Estimates for ideal, clean interfaces

Within estimated r2SCAN+rVV10, rhodium(100)/Nb3Pt(111) is found to have a work of separation of 5.4 J/m².
P63/mcm Y5Ge3(0001) on Fm-3m SrF2(111) was studied in estimated r2SCAN+rVV10 (remark: this method failed a lab check: work of separation), where its work of separation equals 0.9 J/m².
Within estimated r2SCAN+rVV10, trigonal silicon nitride (10-10)/sodium iodide (110) is found to have a work of separation of 1 J/m².
palladium(110)/neodymium niobate (010) was studied in estimated r2SCAN+rVV10 (remark: this method failed a lab check: work of separation), where its work of separation equals 1.2 J/m².
Within estimated r2SCAN+rVV10, LaCd(100)/TbZn(100) is found to have a work of separation of 2.2 J/m².
Pm-3m HoMg(110) on F-43m ZnS(110) was studied in estimated r2SCAN+rVV10 (remark: this method failed a lab check: work of separation), where its work of separation equals 2.1 J/m².
Within estimated r2SCAN+rVV10, cadmium(0001) bonded to ZrO2-terminated barium zirconate (001) (remark: this method failed a lab check: a work of adhesion's change between two substrates) is found to have a work of separation of 0.7 J/m².
Within estimated r2SCAN+rVV10, lanthanum oxyfluoride (101)/ThCu2P2(0001) is found to have a work of separation of 1.1 J/m².